Properties predicted by machine learning for known or invented materials:

## NeDy2Co2Ge2P2 in P-3
ML-DFT (r2SCAN) results
remark: without LO-TO splitting
highest phonon wavenumber at q = 0 (without LO–TO splitting): 395 1/cm

## Ti₃ScB₄O₁₂ in R3m, No. 160
ML-r²SCAN+U results
remark: without LO-TO splitting
highest phonon wavenumber at q = 0 (without LO–TO splitting): 1323 1/cm

## magnesium pyroarsenate (Mg₂As₂O₇) in C2, No. 5
ML-DFT (r2SCAN) results
remark: without LO-TO splitting
highest phonon wavenumber at q = 0 (without LO–TO splitting): 936 1/cm

## GaAsO4 in Imma
ML-r²SCAN+U results
remark: without LO-TO splitting
highest phonon wavenumber at q = 0 (without LO–TO splitting): 923 1/cm

## Rb2Zr4O9 in C2/m
ML-DFT (r2SCAN) results
remark: without LO-TO splitting
highest phonon wavenumber at q = 0 (without LO–TO splitting): 833 1/cm

## HfMg₄N₄ in P1, No. 1
ML-DFT (r2SCAN) results
remark: without LO-TO splitting
highest phonon wavenumber at q = 0 (without LO–TO splitting): 746 1/cm

## Nd₄La₂As₁₂O₂₇ in R-3c, No. 167
ML-DFT (r2SCAN) results
remark: without LO-TO splitting
highest phonon wavenumber at q = 0 (without LO–TO splitting): 855 1/cm

## gadolinium pyrosilicate (Gd₂Si₂O₇) in Fd-3m, No. 227
ML-DFT (r2SCAN) results
remark: without LO-TO splitting
highest phonon wavenumber at q = 0 (without LO–TO splitting): 803 1/cm

## H4SeSO8 in P212121
ML-r²SCAN+rVV10 results
remark: without LO-TO splitting
highest phonon wavenumber at q = 0 (without LO–TO splitting): 3504 1/cm

## RuLa in Pnma, No. 62
ML-DFT (r2SCAN) results
remark: without LO-TO splitting
highest phonon wavenumber at q = 0 (without LO–TO splitting): 181 1/cm

## Zn₃Te₂O in Cmc2₁, No. 36
ML-r²SCANh results
remark: without LO-TO splitting
highest phonon wavenumber at q = 0 (without LO–TO splitting): 449 1/cm

## InLuLa₂O₆ in P2₁/c, No. 14
ML-r²SCAN+U results
remark: without LO-TO splitting
highest phonon wavenumber at q = 0 (without LO–TO splitting): 628 1/cm

## PbIn₄MnF₁₂ in Pnma, No. 62
ML-r²SCAN+U results
remark: without LO-TO splitting
highest phonon wavenumber at q = 0 (without LO–TO splitting): 492 1/cm

## strontium aluminate (SrAl₂O₄) in P2₁/c, No. 14
ML-r²SCAN+U results
remark: without LO-TO splitting
highest phonon wavenumber at q = 0 (without LO–TO splitting): 916 1/cm

## Cs₂BaO₄ in I-42d, No. 122
ML-DFT (r2SCAN) results
remark: without LO-TO splitting
highest phonon wavenumber at q = 0 (without LO–TO splitting): 842 1/cm

## FMnSb in P4/nmm, No. 129
ML-DFT (r2SCAN) results
remark: without LO-TO splitting
highest phonon wavenumber at q = 0 (without LO–TO splitting): 285 1/cm

## Nb₄SrK₂O₁₂ in I-4, No. 82
ML-PBE0 results
remark: without LO-TO splitting
highest phonon wavenumber at q = 0 (without LO–TO splitting): 902 1/cm

## Li₅Ge₄Nb₅SiO₂₅ in P1, No. 1
ML-DFT (r2SCAN) results
remark: without LO-TO splitting
highest phonon wavenumber at q = 0 (without LO–TO splitting): 1011 1/cm

## PuLi₂Cl₈ in C2/m, No. 12
ML-r²SCAN+rVV10 results
remark: without LO-TO splitting
highest phonon wavenumber at q = 0 (without LO–TO splitting): 408 1/cm

## Sn₃FeSe₄ in P4/mmm, No. 123
ML-r²SCAN+rVV10 results
remark: without LO-TO splitting
highest phonon wavenumber at q = 0 (without LO–TO splitting): 183 1/cm

## In₄SiSe₄ in I-4, No. 82
ML-HSEsol results
remark: without LO-TO splitting
highest phonon wavenumber at q = 0 (without LO–TO splitting): 418 1/cm

## Sc₂CaTe₄ in Imma, No. 74
ML-r²SCAN+rVV10 results
remark: without LO-TO splitting
highest phonon wavenumber at q = 0 (without LO–TO splitting): 259 1/cm

## SnAlAsO₄ in Pnma, No. 62
ML-r²SCAN+U results
remark: without LO-TO splitting
highest phonon wavenumber at q = 0 (without LO–TO splitting): 823 1/cm

## AgMn₂B₂ in P4/mbm, No. 127
ML-DFT (r2SCAN) results
remark: without LO-TO splitting
highest phonon wavenumber at q = 0 (without LO–TO splitting): 766 1/cm